- NaBa2Au3S5 (space group C2/m): ML-r2SCAN shifted to the HSE06 gap long-wavelength index of refraction 2.46
- amorphous Hf41Sc31Si28 oxide: ML-r2SCAN with HSE06's shift (remark: a learned potential made the glass; this method failed a lab check) refractive index (633 nm) 1.918
- TlNbSrO5 (space group C2/c): ML-HSE estimated electronic band gap E_g with SOC included 2.92 eV
- Ga2SiSe (space group I-42d): ML-r2SCAN+rVV10 and r2SCAN max. thickness-shear k² 2.8 %
- K2WO(O2)F4 (space group Cmc21, orthorhombic): ML-r2SCAN+rVV10 shifted to the HSE06 gap direct absorption onset at α = 1 μm⁻¹ 5.16 eV
- MgAl2Te2Se2 (space group P1, triclinic): ML-r2SCAN+rVV10 B/G 1.90
- K2Co(SeO3)2 (space group C2/m, monoclinic): ML-r2SCAN+U shifted to the HSE06 gap direct absorption onset at α = 1 μm⁻¹ 4.85 eV
- ZnP6S3N10O4 (space group P21, monoclinic): ML-r2SCAN+rVV10 magnetization M 0.000 μB/atom